Vacancy-mediated O self-diffusion in NpHg2O4 (#14) (ion charge: -2, path: the easiest) was studied in ML-HSE06 on a learned potential's paths, where its diffusion energy barrier equals 0.64 eV. Within ML-DFT (r2SCAN), the TiSi3Ir2Ru2(10-11) surface (#146) is found to have an E_surf of 2.02 J/m^2. Within ML-DFT (r2SCAN), Ra3Ti19Zn2O43 (P-1) is found to have an elastic shear modulus of 59 GPa. Within an ML model of the study of a defect (r²SCAN, against HSE06's band edges), an interstitial P atom (P(i)) in ZnCu2SiSe4 (#82) (remark: further charges may be stable) is found to have a formation energy of the defect with the Fermi level at mid-gap, under growth conditions that favour it of 3.07 eV. amorphous Al-Ti-O (cation ratio Al:Ti = 63:37) was studied in ML-hybrid DFT (HSE06) (remark: a learned potential made the glass), where its predicted bandgap with tail states equals 4.30 eV. Cu on Mg's site in MgCd2ZnTe4 (I-4) was studied in ML-DD-RSH-CAM (remark: further charges may be stable), where its ε(0/-) − E_v equals 0.86 eV. Within ML-HSE06+SOC, the junction between Al0.0625Ga0.9375Sb and In0.25Al0.75As0.375Sb0.625 grown on GaSb(001) (remark: this method failed a lab check) is found to have a conduction band lineup (In0.25Al0.75As0.375Sb0.625 measured from Al0.0625Ga0.9375Sb) of 0.30 eV. the junction between PbHf0.25Ge0.75O3 and LaScO3 grown on SrTiO3(001) was studied in an ML model of a dielectric-dependent hybrid+SOC (remark: this method failed a lab check), where its valence band lineup (PbHf0.25Ge0.75O3 measured from LaScO3) equals 0.70 eV. Al0.1875Ga0.8125As0.8125P0.1875/GaAs on Si0.75Ge0.25(001) was studied in ML-HSE06+SOC (remark: this method failed a lab check), where its valence band lineup (Al0.1875Ga0.8125As0.8125P0.1875 measured from GaAs) equals -0.20 eV. a-HfO2 covered by crystalline Hf3YN4, with 7 interfacial O atoms per nm² was studied in ML-DFT (r2SCAN) (remark: a learned potential made the glass; this method failed a lab check), where its eWF equals 4.17 eV. A dilute Au solute in Pd (Fm-3m) was studied in ML-DFT (r2SCAN), where its enthalpy of dissolution of the solute from its elemental form equals -0.13 eV. Within ML-DFT (r2SCAN), GaTiLi2 (#216) is found to have an electron-phonon resistivity at 300 K of 46.2 micro-ohm cm. Within ML-DFT (r2SCAN), Be6Sc3Zr5Sr3B15 (#8) is found to have an unscreened plasma frequency of 2.96 eV. Within ML-DFT (r2SCAN), RhSr3Ti3Si2 (#189) is found to have a ΔE_f of -0.36 eV atom⁻¹. the junction between In0.4375Al0.5625As and GaAs0.25Sb0.75 grown on Al0.0625Ga0.9375P(110) was studied in ML-HSE06+SOC (remark: this method failed a lab check), where its conduction band lineup (GaAs0.25Sb0.75 measured from In0.4375Al0.5625As) equals 0.06 eV. Sc2HgS4 (#227) was studied in ML-r²SCAN, quasi-harmonic to first order, where its mean linear thermal expansion coefficient at 300 K from r2SCAN equals 8.4 ppm/°C. monolayer MoS2 contacted by V(110) was studied in ML-r²SCAN+rVV10 with HSE06 band edges (remark: this method failed a lab check), where its n-type Schottky barrier height equals 0.90 eV. Within ML-r²SCAN+rVV10, amorphous Si-In-Zn-Ga-O (cation ratio Si:In:Zn:Ga = 43:31:15:11) (remark: a learned potential made the glass) is found to have a density ρ of 4.43 g/cm^3. Within ML-r²SCAN+rVV10 with HSE06 band edges, TaGe2(10-10) on SiO2(001) [I-42d] (remark: this method failed a lab check) is found to have an n-type Schottky barrier height of 3.26 eV. Within ML-r²SCAN+D3, amorphous As51Si8Se25S16 (remark: a learned potential made the glass) is found to have a formation energy per atom (ΔE_f) of -0.09 eV atom⁻¹. LiIn(SeO4)2 (C2/m) was studied in ML-DFT (r2SCAN), where its predicted electronic band gap equals 3.25 eV. Within ML-r²SCAN on a learned potential's paths, diffusion of interstitial Cu in CrCuBaS3 (#63) (ion charge: 1, path: the easiest) is found to have a diffusion energy barrier of 0.33 eV. Within ML-DFT (r2SCAN), Mn3Pd on amorphous HfSiO4 (remark: a learned potential made the glass; this method failed a lab check) is found to have an eWF of 4.51 eV. SiO2/HfO2 (amorphous, oxide dipole layer with Pm/Zn = 75/25) was studied in ML-DFT (r2SCAN) (remark: a learned potential made the glass; this method failed a lab check; the HfO2 is largely crystalline), where its gate threshold voltage shift equals -0.524 V.